Machine-learning estimates, not calculations

crystal, method, remark, work of separation (WoS) [J/m²]
monoclinic Ba3As14(010) on a tetragonal LaOF(100) substrate, surrogate r2SCAN+rVV10, -, 0.54
cubic LaZn(100) on a cubic ZnS(100) substrate, surrogate r2SCAN+rVV10, this method failed a lab check: work of separation, 2.59
Im-3m Li(110) on Pm-3m LuMg(110), surrogate r2SCAN+rVV10, -, 1.48
Pm-3n W(100) on P63/mmc Zn(0001), surrogate r2SCAN+rVV10, -, 3.47